Approximate values from a learned model for real and hypothetical materials (not first-principles results).

At the ML-r2SCAN with HSE06's shift level, melt-quenched amorphous Hf₀.₈₇Al₀.₀₇La₀.₀₆O₀.₉₈₈N₀.₆₃₂ (remark: a learned potential made the glass; this method failed a lab check) shows a predicted Tauc gap energy E_T of 3.49 eV.

According to ML-r2SCAN with HSE06's shift, melt-quenched amorphous 41.7Al₂O₃·34.8HfO₂·9.8Lu₂O₃·13.6SiO₂ (remark: a learned potential made the glass; this method failed a lab check) has a predicted Tauc gap energy E_T of 5.91 eV.

At the ML-r2SCAN with HSE06's shift level, melt-quenched amorphous Al₅Te₄₀Se₅₅ (remark: a learned potential made the glass; this method failed a lab check) shows a predicted Tauc gap energy E_T of 0.77 eV.

According to ML-r2SCAN with HSE06's shift, melt-quenched amorphous In₅₉Sn₁₀Te₁₇Se₁₄ (remark: a learned potential made the glass; this method failed a lab check) has a predicted Tauc gap energy E_T of 0.28 eV.